compound  theory  remark  work of adhesion [J/m2]
bilayer of Rb$_{2}$IO$_{3}$  ML-r2SCAN+rVV10  this method failed a lab check  0.399
bilayer of Nb$_{2}$PdSe$_{6}$  ML-r2SCAN+rVV10  this method failed a lab check  0.355
bilayer of Ta$_{2}$NiS$_{6}$  ML-r2SCAN+rVV10  this method failed a lab check  0.328
bilayer of Bi$_{4}$Te$_{3}$S$_{3}$  ML-r2SCAN+rVV10  this method failed a lab check  0.283
bilayer NiMgP2Se6  ML-r2SCAN+rVV10  this method failed a lab check  0.256
bilayer of HfNBr  ML-r2SCAN+rVV10  this method failed a lab check  0.254
bilayer of Sb$_{3}$Se$_{4}$  ML-r2SCAN+rVV10  this method failed a lab check  0.335
bilayer of LiScO$_{2}$  ML-r2SCAN+rVV10  this method failed a lab check  0.366
bilayer of Nb$_{3}$SBr$_{7}$  ML-r2SCAN+rVV10  this method failed a lab check  0.248
bilayer of MnBr$_{2}$  ML-r2SCAN+rVV10  this method failed a lab check  0.195
bilayer of Ca$_{3}$Cu$_{2}$O$_{4}$Br$_{2}$  ML-r2SCAN+rVV10  this method failed a lab check  0.301
bilayer of Tl$_{2}$TeS  ML-r2SCAN+rVV10  this method failed a lab check  0.382
bilayer Ta2AgTe4  ML-r2SCAN+rVV10  this method failed a lab check  0.422
bilayer of MoCu$_{2}$Se$_{4}$  ML-r2SCAN+rVV10  this method failed a lab check  0.316
bilayer of Cd$_{3}$Cu$_{2}$O$_{4}$I$_{2}$  ML-r2SCAN+rVV10  this method failed a lab check  0.295
bilayer NiHCl  ML-r2SCAN+rVV10  this method failed a lab check  0.248